Estimated by a model fitted to DFT

When a complex of rhenium at an aluminum site and zirconium substituting for aluminum in wurtzite AlN is calculated with ML-predicted HSE06 (remark: shallow levels aren't counted), the transition level for -1/-2 relative to the VBM is 5.43 eV.